Estimates for ideal, clean interfaces

surrogate r2SCAN+rVV10 predicts that P63/mcm Nb5N6(10-10) on P21/m NbSe3(001) has a work of separation (WoS) of 1.8 J/m^2.
surrogate r2SCAN+rVV10 gives the aluminum diboride (0001)/zirconium pentatelluride (010) interface a work of separation (WoS) of 0.58 J/m^2.
surrogate r2SCAN+rVV10 gives the hexagonal molybdenum ditelluride (0001)/zinc orthostannate (101) [spinel (111)] interface a work of separation (WoS) of 0.59 J/m^2.
surrogate r2SCAN+rVV10 gives the scandium antimonide (100)/calcium carbonate (10$\bar{1}$4) interface (remark: this method failed a lab check: work of separation) a work of separation (WoS) of 0.48 J/m^2.
surrogate r2SCAN+rVV10 predicts that Im-3m Li(111) on Fm-3m CoSi2(111) has a work of separation (WoS) of 2.39 J/m^2.
surrogate r2SCAN+rVV10 predicts that the Pd$_4$Se(001)/LaRu$_2$(100) interface has a work of separation (WoS) of 4.06 J/m^2.
surrogate r2SCAN+rVV10 gives the terbium arsenide (100)/barium stannate (100) interface (remark: this method failed a lab check: work of separation) a work of separation (WoS) of 2.39 J/m^2.
surrogate r2SCAN+rVV10 gives the barium hexafluorostannate (10$\bar{1}$0)/platinum(II) sulfide (101) interface a work of separation (WoS) of 0.5 J/m^2.
surrogate r2SCAN+rVV10 predicts that the cubic lanthanum(100)/tantalum(110) interface has a work of separation (WoS) of 2.73 J/m^2.
surrogate r2SCAN+rVV10 predicts that the ZrW$_2$(111)/molybdenum phosphide (0001) interface has a work of separation (WoS) of 6.58 J/m^2.
surrogate r2SCAN+rVV10 predicts that the selenium(10$\bar{1}$0)/boron(10$\bar{1}$1) interface has a work of separation (WoS) of 2.85 J/m^2.
surrogate r2SCAN+rVV10 predicts that the V$_3$Ge(111)/zinc tungstate (110) interface (remark: this method failed a lab check: work of separation) has a work of separation (WoS) of 3.15 J/m^2.